Estimated by a model fitted to DFT

Compound & Functional & Remark & Work of separation [J m-2] \\
\hline
tetragonal Ba$_2$ZrO$_4$(001) with a cubic Cu$_{15}$Si$_4$(100) overlayer & estimated r2SCAN+rVV10 & this method failed a lab check: work of separation & 1.55 \\
cubic BaO(100) with a cubic Ir(100) overlayer & estimated r2SCAN+rVV10 & this method failed a lab check: work of separation & 1.29 \\
trigonal SrZn$_2$P$_2$(0001) with a cubic Co$_2$MnAl(111) overlayer & estimated r2SCAN+rVV10 & this method failed a lab check: work of separation & 2.96 \\
C2/m Ni3Sn4(001) on P42/mnm RuO2(110) & estimated r2SCAN+rVV10 & - & 1.91 \\
SiO$_2$(110) [I$\bar{4}$2d] with an orthorhombic Ni$_2$Ge(001) overlayer & estimated r2SCAN+rVV10 & this method failed a lab check: work of separation & 1.83 \\
hexagonal TaSi$_2$(0001) with a TiSi$_2$(001) [Fddd] overlayer & estimated r2SCAN+rVV10 & - & 4.98 \\
tetragonal Ba$_2$ZrS$_4$(110) with a tetragonal TaAs(103) overlayer & estimated r2SCAN+rVV10 & this method failed a lab check: work of separation & 0.78 \\
cubic NaCl(100) with a cubic BaMoO$_3$(110) overlayer & estimated r2SCAN+rVV10 & this method failed a lab check: work of separation & 0.55 \\
cubic Mg$_2$GeO$_4$(111) with an orthorhombic RbO(011) overlayer & estimated r2SCAN+rVV10 & - & 0.79 \\
hexagonal Dy(10$\bar{1}$0) with an orthorhombic BaPd(010) overlayer & estimated r2SCAN+rVV10 & - & 1.23 \\
P63/mmc Ru(10-10) on Im-3m V(100) & estimated r2SCAN+rVV10 & - & 5.69 \\
orthorhombic Ag$_3$PS$_4$(010) with an orthorhombic Zr$_2$Se(010) overlayer & estimated r2SCAN+rVV10 & this method failed a lab check: work of separation & 2.7 \\
Cmcm HfSi2(021) on P-421m BaTe3(101) & estimated r2SCAN+rVV10 & this method failed a lab check: work of separation & 0.94 \\
P42/mnm TaO2(100) on P63/mmc Hf3Al3C5(0001) & estimated r2SCAN+rVV10 & - & 2.6 \\
tetragonal Mo$_2$B(001) with a cubic Fe(110) overlayer & estimated r2SCAN+rVV10 & - & 5.16 \\
rhombohedral MgTiO$_3$(10$\bar{1}$4) with a cubic Li$_2$Se(110) overlayer & estimated r2SCAN+rVV10 & - & 0.63 \\
P42/mnm V8N(100) on Fm-3m ThSe(100) & estimated r2SCAN+rVV10 & - & 2.55 \\
rhombohedral PdCoO$_2$(0001) with a cubic YPt$_2$(111) overlayer & estimated r2SCAN+rVV10 & - & 5.09 \\
P4/mmm TiAlN2(110) [rock salt (100)] on Fm-3m Au(100) & estimated r2SCAN+rVV10 & - & 1.9 \\
cubic TbMg(100) with a cubic Ti$_3$AlN(100) overlayer & estimated r2SCAN+rVV10 & - & 2.51 \\
TiAl(101)/MnP-type NiSi(210) & estimated r2SCAN+rVV10 & this method has passed no lab check, and failed one on pairs that react & 3.34 \\
tetragonal Ta$_5$Ge$_3$(110) with an orthorhombic ZrGe(001) overlayer & estimated r2SCAN+rVV10 & - & 3.28 \\
orthorhombic Ag$_2$SO$_4$(001) with a cubic HgF$_2$(111) overlayer & estimated r2SCAN+rVV10 & - & 0.68 \\
Fd-3m LaMg2(100) on Pnma NaMgF3(010) & estimated r2SCAN+rVV10 & this method failed a lab check: work of separation & 0.58 \\
tetragonal MoSi$_2$(001) with a cubic DyH$_2$(110) overlayer & estimated r2SCAN+rVV10 & - & 2.06 \\
cubic Gd$_2$O$_3$(110) with a tetragonal W$_2$B(101) overlayer & estimated r2SCAN+rVV10 & this method failed a lab check: work of separation & 2.75 \\
P4/nmm Bi2OS2(001) on I-42d ZnSnP2(100) & estimated r2SCAN+rVV10 & - & 0.34 \\
tetragonal Mo$_2$B(001) with a cubic ZrRh$_3$(100) overlayer & estimated r2SCAN+rVV10 & - & 5.94 \\
orthorhombic BaAu$_2$P$_4$(111) with a rhombohedral LiRhO$_2$(10$\bar{1}$4) overlayer & estimated r2SCAN+rVV10 & - & 1.36 \\
CuAu(101)/TiO$_2$(110) (rutile type) & estimated r2SCAN+rVV10 & this method failed a lab check: a work of adhesion's change between two substrates & 0.98 \\
Fe(110)/Al-terminated aluminium diboride-type AlB$_2$(0001) & estimated r2SCAN+rVV10 & this method has passed no lab check, and failed one on pairs that react & 4.39 \\
Cmcm ZrGe2(021) on P63/mcm Ti5Si3(10-11) & estimated r2SCAN+rVV10 & - & 3.03 \\